Estimates for ideal, clean interfaces

[ML-r2SCAN+rVV10] TiGa3(112) grown on LaTaO4(001) (remark: this method failed a lab check: work of separation): work of separation = 0.97 J/m²
[ML-r2SCAN+rVV10] NbIr3(110) grown on LiI(100) (remark: this method failed a lab check: work of separation): work of separation = 1.28 J/m²
[ML-r2SCAN+rVV10] CdSiAs2(110) grown on CdF2(111): work of separation = 0.58 J/m²
[ML-r2SCAN+rVV10] Ho(10-10) grown on PdGe(111): work of separation = 3.41 J/m²